Surrogate-model predictions

Formula  Method  Remark  Work of separation [J/m²]
YSe (100) on top of SiC (100) (F-43m)  estimated r2SCAN+rVV10  this method failed a lab check: work of separation  3.4
Fm-3m La(111) on Fm-3m ZrN(100)  estimated r2SCAN+rVV10  -  2.2
ZrTe (10-11) on top of CuTe (001)  estimated r2SCAN+rVV10  -  1.3
InTe (100) on top of RbBr (100)  estimated r2SCAN+rVV10  this method failed a lab check: work of separation  0.2
CuSe2 (001) on top of AlN (10-10)  estimated r2SCAN+rVV10  this method failed a lab check: work of separation  1.5
Ti2AlN (10-10) on top of Cu (111)  estimated r2SCAN+rVV10  -  2.1
TaNi2 (001) on top of hexagonal MoS2 (0001)  estimated r2SCAN+rVV10  this method failed a lab check: work of separation  1.6
interface between Ag (111) and B-terminated ScB2 (11−21) (aluminium diboride structure)  estimated r2SCAN+rVV10  this method has passed no lab check, and failed one on pairs that react  2.3
MgGeP2 (101) on top of KCuO2 (010)  estimated r2SCAN+rVV10  -  1.4
R-3m KSmS2(10-14) on P4/nmm SnO(001)  estimated r2SCAN+rVV10  -  0.3
NiB (010) on top of MoP (0001)  estimated r2SCAN+rVV10  -  4.7
Pb (100) on top of LuIr2 (100)  estimated r2SCAN+rVV10  -  2.2